Crystal & Method & Unrelaxed work of separation [J/m²] \\
\hline
ML SnSe$_2$ in contact with TiN(100) & ML-r²SCAN+rVV10 & 1.16 \\
monolayer PtS2 on CuZn(110) & ML-r²SCAN+rVV10 & 0.99 \\
monolayer BiOI on 1T-TaS2 & ML-r²SCAN+rVV10 & 0.25 \\
ML MoSe$_2$ in contact with Cu(111) & ML-r²SCAN+rVV10 & 0.91 \\
ML α-In$_2$Se$_3$ (tetrahedral In down) in contact with TiN(100) & ML-r²SCAN+rVV10 & 0.57 \\
ML WSi$_2$N$_4$ in contact with Mg(0001) & ML-r²SCAN+rVV10 & 0.21 \\
ML BiOI in contact with Sn(100) & ML-r²SCAN+rVV10 & 0.30 \\
monolayer SnS on Ru(11-20) & ML-r²SCAN+rVV10 & 4.32 \\
ML PtS$_2$ in contact with Hf(0001) & ML-r²SCAN+rVV10 & 4.92 \\
ML InSe in contact with graphite & ML-r²SCAN+rVV10 & 0.26 \\
ML WSi$_2$N$_4$ in contact with TaN(110) & ML-r²SCAN+rVV10 & 1.11 \\
ML BiOCl in contact with Os(0001) & ML-r²SCAN+rVV10 & 0.46 \\